Approximate values from a learned model for possibly hypothetical materials (not calculations)

* Y6Rh5Au (space group Cmmm): ML-r2SCAN estimated energy band gap 0.00 eV
* Mg3CdGaSe5 (space group P-43m): ML-r2SCAN estimated energy band gap 0.00 eV
* BaTi3(BO3)4 (space group C2): ML-r2SCAN estimated energy band gap 0.16 eV
* Ca2Ti3Ga10Cu10 (space group I4/mmm): ML-r2SCAN estimated energy band gap 0.00 eV
* Cs2BeS2 (space group Pbcm): ML-r2SCAN+rVV10 estimated energy band gap 3.43 eV
* Sr5Ir3 (space group I4/mcm): ML-r2SCAN estimated energy band gap 0.00 eV
* Ca5Mg2Zn (space group Pbam): ML-r2SCAN estimated energy band gap 0.00 eV
* RbSnI2Br (space group P21/m): ML-r2SCAN estimated energy band gap 2.21 eV
* SnGe20Si11 (space group I-42m): ML-PBEsol estimated energy band gap 0.33 eV
* Cr5Al (space group Cmmm): ML-r2SCAN estimated energy band gap 0.00 eV
* Cd2HfSe4 (space group P4122): ML-r2SCAN+rVV10 estimated energy band gap 1.08 eV
* GdScH2Br4 (space group P-6m2): ML-r2SCAN+rVV10 estimated energy band gap 2.82 eV